# ML estimates for possibly hypothetical materials (not first-principles results)

We ran ML-HSE06 with spin–orbit coupling on InxAl1−xAs (x = 0.875)/GaSb, pseudomorphic on In0.125Al0.875Sb(001) (remark: this method failed a lab check) and found that its hole barrier from the first layer into the second is -0.5 eV.